# Output of a DFT surrogate for possibly hypothetical materials

| Compound | Symmetry | Functional | Result |
|---|---|---|---|
| LaSiP3 | P21/c | ML-r2SCAN+rVV10, quasi-harmonic to first order | α$_{V}$/3 at 300 K (r2SCAN) 7.8 ×10⁻⁶ K⁻¹ |
| Ra4Ta2O9 | Pna21 | ML-DFT (r2SCAN) | average linear thermal expansion coefficient at 300 K 10.3 ×10⁻⁶ K⁻¹ |
| ScZrSn | P6$_{3}$/mmc | ML-r2SCAN, quasi-harmonic to first order | α$_{V}$/3 at 300 K (r2SCAN) 9.9 ×10⁻⁶ K⁻¹ |
| AlCuSnGe | Pna21 | ML-r2SCAN, quasi-harmonic to first order | α$_{V}$/3 at 300 K (r2SCAN) 12.6 ×10⁻⁶ K⁻¹ |
| Mn$_{4}$B$_{8}$Mo$_{2}$Ru$_{3}$Rh$_{7}$ | Fmm2 | ML-r2SCAN, quasi-harmonic to first order | α$_{V}$/3 at 300 K (r2SCAN) 7.8 ×10⁻⁶ K⁻¹ |
| Au$_{2}$PdIn | P4/mmm | ML-r2SCAN, quasi-harmonic to first order | α$_{V}$/3 at 300 K (r2SCAN) 18.7 ×10⁻⁶ K⁻¹ |
| CoSi3C4O | R3 | ML-DFT (r2SCAN) | average linear thermal expansion coefficient at 300 K 3.0 ×10⁻⁶ K⁻¹ |
| AlTi$_{4}$B$_{3}$ | P6$_{3}$/mmc | ML-DFT (r2SCAN) | average linear thermal expansion coefficient at 300 K 7.0 ×10⁻⁶ K⁻¹ |
| MgPd$_{2}$Na | P6$_{3}$/mmc | ML-r2SCAN, quasi-harmonic to first order | α$_{V}$/3 at 300 K (r2SCAN) 19.7 ×10⁻⁶ K⁻¹ |
| MgNbSi$_{10}$Os$_{6}$Rh | F$\bar{4}$3m | ML-r2SCAN, quasi-harmonic to first order | α$_{V}$/3 at 300 K (r2SCAN) 5.9 ×10⁻⁶ K⁻¹ |
| Y$_{4}$NiB$_{3}$ | Pnma | ML-r2SCAN, quasi-harmonic to first order | α$_{V}$/3 at 300 K (r2SCAN) 9.3 ×10⁻⁶ K⁻¹ |
| Mg$_{2}$AgAu$_{9}$ | P4/mmm | ML-DFT (r2SCAN) | average linear thermal expansion coefficient at 300 K 17.8 ×10⁻⁶ K⁻¹ |
| Y$_{4}$ZnC$_{2}$Bi | P$\bar{6}$m2 | ML-r2SCAN, quasi-harmonic to first order | α$_{V}$/3 at 300 K (r2SCAN) 11.0 ×10⁻⁶ K⁻¹ |
| TiGa2 | P6222 | ML-DFT (r2SCAN) | average linear thermal expansion coefficient at 300 K 12.9 ×10⁻⁶ K⁻¹ |
| lutetium monogermanide | Pnma | ML-DFT (r2SCAN) | average linear thermal expansion coefficient at 300 K 11.2 ×10⁻⁶ K⁻¹ |
| Y$_{2}$Tc$_{3}$Si | P6$_{3}$/mmc | ML-r2SCAN, quasi-harmonic to first order | α$_{V}$/3 at 300 K (r2SCAN) 7.9 ×10⁻⁶ K⁻¹ |
| Zr8GeSi7 | P-1 | ML-r2SCAN, quasi-harmonic to first order | α$_{V}$/3 at 300 K (r2SCAN) 7.7 ×10⁻⁶ K⁻¹ |
| Ba3Y2Si3O12 | Immm | ML-r2SCAN, quasi-harmonic to first order | α$_{V}$/3 at 300 K (r2SCAN) 6.7 ×10⁻⁶ K⁻¹ |
| Co$_{3}$CuSi$_{8}$ | Pm$\bar{3}$m | ML-DFT (r2SCAN) | average linear thermal expansion coefficient at 300 K 8.8 ×10⁻⁶ K⁻¹ |
| CoNiGa$_{2}$ | Fm$\bar{3}$m | ML-r2SCAN+rVV10, quasi-harmonic to first order | α$_{V}$/3 at 300 K (r2SCAN) 13.0 ×10⁻⁶ K⁻¹ |
| La2WO6 | P-3 | ML-r2SCAN, quasi-harmonic to first order | α$_{V}$/3 at 300 K (r2SCAN) 11.2 ×10⁻⁶ K⁻¹ |
| NbGaPd | Pnma | ML-r2SCAN, quasi-harmonic to first order | α$_{V}$/3 at 300 K (r2SCAN) 9.2 ×10⁻⁶ K⁻¹ |
| Ca$_{3}$Bi$_{4}$ | P4$_{2}$/mnm | ML-DFT (r2SCAN) | average linear thermal expansion coefficient at 300 K 19.1 ×10⁻⁶ K⁻¹ |
| Y2Ru2O7 | I41/a | ML-r2SCAN+U | average linear thermal expansion coefficient at 300 K 7.5 ×10⁻⁶ K⁻¹ |